Surrogate-model predictions

At the ML-estimated HSE06 level, the Al_In-Zr_In pair in CuAu-I ordered InGaAs2 (space group P-4m2) (an ordered alloy) shows a binding energy (positive if they attract) (Al_In(0) + Zr_In(+1) → Al_In–Zr_In(+1)) of -0.06 eV. According to estimated HSE06, an interstitial Ni atom and the Sc-on-Hf substitution side by side in monoclinic HfO2 has a binding energy of the complex formed via Sc_Hf(-1) + Ni_i(+2) → Sc_Hf–Ni_i(+1) of 0.85 eV. At the ML-HSE06 level, a complex of a Br_N substitution and substitutional N on the B sublattice in bulk hexagonal BN shows a binding energy in the neutral charge state of 2.97 eV. At the ML-estimated HSE06 level, Ca occupying one Al site adjacent to Sb occupying one Al site in α-Al2O3 shows an association energy for Ca_Al(-1) + Sb_Al(-2) → Ca_Al–Sb_Al(-3) of -0.38 eV. According to estimated HSE06, a complex of an Ag atom occupying a Si site and As substituting for Si in diamond cubic Si has an equilibrium binding energy at mid-gap of 0.84 eV. At the ML-HSE06 level, a nearest-neighbor pair of Sn at an Al site and Sc in place of one Al atom in wurtzite AlN (space group P63mc) shows a binding energy of the neutral pair of 0.22 eV. According to surrogate HSE06, the Ti-on-Zr substitution adjacent to W on the Zr sublattice in monoclinic ZrO2 has a defect-pair binding energy for Ti_Zr(0) + W_Zr(0) → Ti_Zr–W_Zr(0) of 0.16 eV. At the ML-estimated HSE06 level, As on C's site next to Cl on C's site in 4H-SiC shows a binding energy evaluated at the conduction band's bottom of 0.26 eV. At the ML-HSE06 level, the Nb_In-V_O pair in bixbyite In2O3 shows an energy lowering upon pairing, Nb_In(+2) + v_O(+2) → Nb_In–v_O(+4) of -1.28 eV. According to ML-predicted HSE06, an interstitial H atom next to Cd on the Si sublattice in HfSiO4 (space group I41/amd) has a fixed-charge binding energy (q = 0) of 1.15 eV. According to ML-estimated HSE06, a complex of Cd on the Zr site and Fe substituting for Zr in Hf0.5Zr0.5O2 in hafnia's polar orthorhombic form, with Hf and Zr in alternate (001) planes has a complex binding energy, Cd_Zr(-2) + Fe_Zr(-3) → Cd_Zr–Fe_Zr(-5) of -0.65 eV. At the surrogate HSE06 level, a complex of an iron atom occupying a titanium site and magnesium substituting for titanium in rutile TiO2 shows a binding energy (positive if they attract) (between neutral defects) of 0.61 eV. At the ML-predicted HSE06 level, substitutional chlorine on the oxygen sublattice paired with niobium substituting for zinc in wurtzite ZnO (space group P63mc) shows a binding energy with pair and constituents neutral of -0.66 eV. According to estimated HSE06, one C atom in place of a host As atom in the first coordination shell of the Sc_Ga substitutional defect in cubic GaAs has a neutral binding energy of 0.19 eV. According to estimated HSE06, substitutional Si on the O site in the first coordination shell of the Ca-on-La substitution in rhombohedral LaAlO3 (space group R-3c) has a pair binding energy for a Fermi level at mid-gap of 0.6 eV. According to ML-predicted HSE06, the Si_O substitutional defect directly beside substitutional K on the Ga site in β-Ga2O3 has a reaction energy gain for K_Ga(-2) + Si_O(+4) → K_Ga–Si_O(+2) of 3.88 eV. At the ML-HSE06 level, a nearest-neighbor pair of interstitial Na and an As atom occupying a N site in wurtzite GaN shows a charge-neutral pair binding energy of 0.26 eV. At the ML-HSE06 level, a single La atom replacing Y as a nearest neighbour of Si substituting for Y in bixbyite Y2O3 shows a binding energy associated with La_Y(0) + Si_Y(+2) → La_Y–Si_Y(+2) of 0.29 eV. At the surrogate HSE06 level, As on B's site next to interstitial O in zinc-blende BAs shows a pair binding energy for a Fermi level at the conduction band's bottom of 0.34 eV. According to ML-estimated HSE06, a Mg atom occupying a Sn site next to N on the O site in rutile SnO2 has a stabilization energy of the pair in Mg_Sn(0) + N_O(0) → Mg_Sn–N_O(0) of 1.71 eV. At the estimated HSE06 level, Zn occupying one Mo site with the Nb_Mo substitutional defect as its nearest neighbour in bulk 2H-MoS2 shows a binding energy (Fermi level at the valence band's top) of 0.27 eV. According to ML-estimated HSE06, substitutional B on the Zn site with a vacancy left by a missing Zn atom as its nearest neighbour in zinc-blende ZnS has a binding energy of the neutral pair of 3.13 eV. At the ML-HSE06 level, a H interstitial beside a Zr atom occupying a Sc site in C-type Sc2O3 shows a binding energy (positive if they attract) (Zr_Sc(+1) + H_i(-1) → Zr_Sc–H_i(0)) of 0.56 eV. According to estimated HSE06, a nearest-neighbor pair of Se substituting for O and a C_Si substitution in α-quartz SiO2 has a binding energy for all-neutral constituents of 1.14 eV.